Machine-learning estimates for materials that may not exist (not simulated directly)

When interstitial H in AgAlO2 (Pna21) is calculated with ML-r²SCAN with HSE06 band edges (remark: further charges may be stable), the (+/0) defect level above the top of the valence band is 2.35 eV.
We ran ML-r²SCAN with HSE06 band edges on the oxygen self-interstitial in LaVO<sub>4</sub> (lanthanum vanadate) (No. 141) (remark: further charges may be stable) and found that its (+/0) defect level above the top of the valence band is 1.04 eV.
When strontium substituting for gold in AuLaBaTeSe<sub>2</sub> (No. 63) is calculated with ML-DFT-HSE06 (remark: further charges may be stable), the (+/0) defect level above the top of the valence band is 1.73 eV.
We ran ML-r²SCAN with HSE06 band edges on F on O's site in Ba3Zr2O7 (I4/mmm) (remark: further charges may be stable) and found that its (+/0) defect level above the top of the valence band is 4.69 eV.